Estimates for ideal, clean interfaces

Pm-3m NdZn(111) on Fm-3m Pt(111) was studied in surrogate r2SCAN+rVV10, where its ideal work of separation (W_sep) equals 4.17 J/m^2.

tetragonal Nb₃B₂(111)/hexagonal Tc(0001) was studied in surrogate r2SCAN+rVV10, where its ideal work of separation (W_sep) equals 5 J/m^2.

Within surrogate r2SCAN+rVV10, hexagonal CuScO₂(101̄0)/GaSe(0001) (P6₃/mmc) is found to have an ideal work of separation (W_sep) of 0.3 J/m^2.

Within surrogate r2SCAN+rVV10, P4/nmm ZrSiSe(001) on Pm-3m PdCu3(100) is found to have an ideal work of separation (W_sep) of 1.46 J/m^2.

P63/mmc Ti2GaN(10-11) on P4/nmm BiOCl(001) was studied in surrogate r2SCAN+rVV10 (remark: this method failed a lab check: work of separation), where its ideal work of separation (W_sep) equals 0.75 J/m^2.

orthorhombic Mo₂C(010)/tetragonal Ta₅Si₃(110) was studied in surrogate r2SCAN+rVV10, where its ideal work of separation (W_sep) equals 5.72 J/m^2.

Cc Cu2SiSe3(010) on P-4m2 AlGaAs2(112) [zincblende (110)] was studied in surrogate r2SCAN+rVV10, where its ideal work of separation (W_sep) equals 1.52 J/m^2.

Within surrogate r2SCAN+rVV10, hexagonal NbB₂(0001)/tetragonal CuAl₂(110) is found to have an ideal work of separation (W_sep) of 4 J/m^2.

Pt3Sn(111) on VN(001) (rock salt structure) was studied in surrogate r2SCAN+rVV10 (remark: this method has passed no lab check, and failed one on pairs that react), where its separation work equals 1.73 J/m^2.

Within surrogate r2SCAN+rVV10, Pm-3m SrTl(111) on R-3m Ba3P2O8(0001) (remark: this method failed a lab check: work of separation) is found to have an ideal work of separation (W_sep) of 1.01 J/m^2.

Within surrogate r2SCAN+rVV10, cubic TbHg(111)/trigonal Ta₂C(0001) is found to have an ideal work of separation (W_sep) of 3.15 J/m^2.

Within surrogate r2SCAN+rVV10, orthorhombic RuB₂(110)/MAX-phase Ti₂GaN(0001) is found to have an ideal work of separation (W_sep) of 5.92 J/m^2.

Within surrogate r2SCAN+rVV10, bcc Na(110)/tetragonal AgInS₂(101) (remark: this method failed a lab check: work of separation) is found to have an ideal work of separation (W_sep) of 1.46 J/m^2.

bcc V(100)/rutile RuO₂(100) was studied in surrogate r2SCAN+rVV10, where its ideal work of separation (W_sep) equals 6.41 J/m^2.

Within surrogate r2SCAN+rVV10, tetragonal Ta₅Si₃(110)/cubic Cs₂SnCl₆(100) (remark: this method failed a lab check: work of separation) is found to have an ideal work of separation (W_sep) of 0.67 J/m^2.

tetragonal ZrAl₃(001)/cubic SrPd₂(110) was studied in surrogate r2SCAN+rVV10, where its ideal work of separation (W_sep) equals 3.23 J/m^2.